Estimates from a network trained on simulations for known or invented materials.

Calculations on AlIrNaNi3O9 (No. 74) with ML-DFT-HSE06 yield an estimated band-gap energy of 0.63 eV. Calculations on HgZnS (Cmcm) with ML-DFT-HSE06 yield an estimated band-gap energy of 0.27 eV. Calculations on C12H12N2S2 (No. 4) with ML-DFT-HSE06 yield an estimated band-gap energy of 3.87 eV. With ML-DFT-HSE06, we obtain for BKP2Rb2 (No. 15) an estimated band-gap energy of 2.50 eV. Calculations on PdPt5Rh6 (No. 71) with ML-DFT-HSE06 yield an estimated band-gap energy of 0.00 eV. Calculations on CuNb2O3Sc5Zr2 (No. 166) with ML-DFT-HSE06 yield an estimated band-gap energy of 0.00 eV. With ML-DFT-HSE06, we obtain for AsLiO4Zn (No. 173) an estimated band-gap energy of 5.15 eV. Calculations on Br7Rb3Tl4 (No. 65) with ML-DFT-HSE06 yield an estimated band-gap energy of 3.52 eV. Calculations on Ba2CdWO6 (C2/m) with ML-DFT-HSE06 yield an estimated band-gap energy of 4.65 eV. With ML-DFT-HSE06, we obtain for CsVNb12O33 (Pmmm) an estimated band-gap energy of 2.77 eV. With ML-DFT-HSE06, we obtain for Be2Se4Si (No. 14) an estimated band-gap energy of 3.18 eV. Calculations on HfNa2O6Te (No. 163) with ML-DFT-HSE06 yield an estimated band-gap energy of 4.73 eV. With ML-DFT-HSE06, we obtain for B6InLaO18Sr6 (No. 148) an estimated band-gap energy of 6.03 eV. With ML-DD-r2SCANH with spin-orbit coupling, we obtain for Cr3O14V2 (No. 166) an estimated band-gap energy of 2.74 eV. With ML-DFT-HSE06, we obtain for Ce3Hf2Sc3B6N7 (P4/mmm) an estimated band-gap energy of 0.00 eV. With ML-DFT-HSE06, we obtain for F2HLuO (No. 141) an estimated band-gap energy of 7.48 eV. With ML-DFT-HSE06, we obtain for Ca2F6KRb (No. 63) an estimated band-gap energy of 8.54 eV. With ML-DFT-HSE06, we obtain for La2Co2RhS4 (Fmmm) an estimated band-gap energy of 0.00 eV. Calculations on NaYAlZnF9 (P21/c) with ML-DFT-HSE06 yield an estimated band-gap energy of 8.28 eV. Calculations on Cs2In2Se6Si (No. 140) with ML-DFT-HSE06 yield an estimated band-gap energy of 2.82 eV. Calculations on Ga3LiMgNb (No. 156) with ML-DFT-HSE06 yield an estimated band-gap energy of 0.00 eV. Calculations on CaCuSe3V (No. 11) with ML-DFT-HSE06 yield an estimated band-gap energy of 0.29 eV. With ML-GW (G₀W₀@HSE06), we obtain for O4Sn3 (No. 63) an estimated band-gap energy of 3.08 eV. With ML-DFT-HSE06, we obtain for BiCsO6RhSr (No. 216) an estimated band-gap energy of 0.38 eV.